Compound  Symmetry  Case  Theory  Remark  Result
SrFeTeO6  P312  -  ML-r2SCAN, with HSE06's ε∞  -  static k value 12.0
BaYBi  I4/mmm  -  ML-r2SCAN+rVV10  -  predicted band gap Eg 0.00 eV
CuZn2InSe4  I-42m  Zn-on-In antisite defect (Zn_In)  ML-r2SCAN with HSE06 band edges  further charges may be stable  E(0/1−) - E_VBM 0.07 eV
monolayer HfSe2/Ta(100) interface  -  -  ML-r2SCAN+rVV10  -  ideal work of separation (unrelaxed) 2.21 J m⁻²